{"compound": "Al₂MgSiP₄", "space_group": "Cm", "system": "V_P center, under the most favorable growth conditions for the defect", "method": "ML-r2SCAN+rVV10 with HSE06 band edges", "remark": "further charges may be stable", "defect formation energy at the valence band maximum (q = 0) [eV]": 2.70}